crystal; symmetry; case; theory; remark; result
strontium selenite; P2_1/m, no. 11; Er(Sr), in the growth that favours it most; ML-r2SCAN with HSE06 band edges; further charges may be stable; defect formation enthalpy with the Fermi energy at midgap 1.00 eV
xenotime-type holmium orthoarsenate; -; In(Ho), in the growth that favours it most; ML-r2SCAN with HSE06 band edges; further charges may be stable; defect formation enthalpy with the Fermi energy at midgap 0.50 eV
Rb3Sr2US6; C2/m; U on Rb's site, in the growth that favours it most; ML-r2SCAN with HSE06 band edges; further charges may be stable; defect formation enthalpy with the Fermi energy at midgap 0.91 eV
Ba3TiS5; I4/mcm, no. 140; Ge(Ti), in the growth that favours it most; ML-r2SCAN+rVV10 with HSE06 band edges; further charges may be stable; defect formation enthalpy with the Fermi energy at midgap -0.04 eV
NiSi64; R-3m, no. 166; B(Si); an ML model of the study of a defect (r2SCAN, against HSE06's band edges); further charges may be stable; energy of formation of the defect with the Fermi energy at the gap centre, in the growth limit that favours it 0.71 eV
Bi2O2(SO4); C2/c, no. 15; F(O), in the growth that favours it most; ML-r2SCAN with HSE06 band edges; further charges may be stable; defect formation enthalpy with the Fermi energy at midgap 0.05 eV
LN; R-3, no. 148; Mg(Li), in the growth that favours it most; ML-r2SCAN with HSE06 band edges; further charges may be stable; defect formation enthalpy with the Fermi energy at midgap -1.06 eV
zirconium orthosilicate; I4_1/a, no. 88; Mn(Zr), in the growth that favours it most; ML-r2SCAN with HSE06 band edges; further charges may be stable; defect formation enthalpy with the Fermi energy at midgap 1.26 eV
Gd3Mo4O16F; P-1, no. 2; V(F), in the growth that favours it most; ML-r2SCAN with HSE06 band edges; further charges may be stable; defect formation enthalpy with the Fermi energy at midgap -0.43 eV
strontia; Fm-3m, no. 225; Bi(O), in the growth that favours it most; ML-r2SCAN with HSE06 band edges; further charges may be stable; defect formation enthalpy with the Fermi energy at midgap 4.46 eV
KSbTeSe; Pbcm, no. 57; Te(K), in the growth that favours it most; ML-r2SCAN with HSE06 band edges; further charges may be stable; defect formation enthalpy with the Fermi energy at midgap 0.84 eV
Te7O6F30; R-3, no. 148; S(Te); an ML model of the study of a defect (r2SCAN+rVV10, against HSE06's band edges, with one trapped carrier's self-interaction removed); further charges may be stable; energy of formation of the defect with the Fermi energy at the gap centre, in the growth limit that favours it 1.75 eV
ZnAl2SnAs4; I-4, no. 82; H(i); an ML model of the study of a defect (r2SCAN+rVV10, against HSE06's band edges); further charges may be stable; energy of formation of the defect with the Fermi energy at the gap centre, in the growth limit that favours it 1.87 eV
Te; P3121; N on Te's site, in the growth that favours it most; ML-r2SCAN+rVV10 with HSE06 band edges; further charges may be stable; defect formation enthalpy with the Fermi energy at midgap 3.56 eV
SrYAgTe3; Cmcm; Sb on Te's site, in the growth that favours it most; ML-r2SCAN with HSE06 band edges; further charges may be stable; defect formation enthalpy with the Fermi energy at midgap 1.07 eV
carlfriesite (CaTe3O8); -; P(i), in the growth that favours it most; ML-r2SCAN with HSE06 band edges; further charges may be stable; defect formation enthalpy with the Fermi energy at midgap 4.70 eV
Zn3TeS2; Cc, no. 9; H(i), in the growth that favours it most; ML-r2SCAN with HSE06 band edges; further charges may be stable; defect formation enthalpy with the Fermi energy at midgap 2.06 eV
Ca5SnTe6; C2/m, no. 12; V(Te), in the growth that favours it most; ML-r2SCAN+rVV10 with HSE06 band edges; further charges may be stable; defect formation enthalpy with the Fermi energy at midgap 3.08 eV
MgAl2Se4; R-3m, no. 166; N(Se), in the growth that favours it most; ML-r2SCAN+rVV10 with HSE06 band edges; further charges may be stable; defect formation enthalpy with the Fermi energy at midgap 1.47 eV
strontium tin oxide; Pnma, no. 62; vanadium substituting for Sn, in the growth that favours it most; ML-r2SCAN with HSE06 band edges; further charges may be stable; defect formation enthalpy with the Fermi energy at midgap 0.00 eV
neodymium aluminum oxide; R-3, no. 148; V(Nd); an ML model of the study of a defect (r2SCAN, against HSE06's band edges, with one trapped carrier's self-interaction removed); further charges may be stable; energy of formation of the defect with the Fermi energy at the gap centre, in the growth limit that favours it -0.18 eV
ZnGeAs2; I-42d; Ce on Zn's site, in the growth that favours it most; ML-r2SCAN with HSE06 band edges; further charges may be stable; defect formation enthalpy with the Fermi energy at midgap 2.83 eV
ZnAl2O4; Fd-3m; In on Zn's site, in the growth that favours it most; ML-r2SCAN with HSE06 band edges; further charges may be stable; defect formation enthalpy with the Fermi energy at midgap 0.26 eV
WO(Ta2O7); C2/m, no. 12; V(O), in the growth that favours it most; ML-r2SCAN+rVV10 with HSE06 band edges; further charges may be stable; defect formation enthalpy with the Fermi energy at midgap -0.97 eV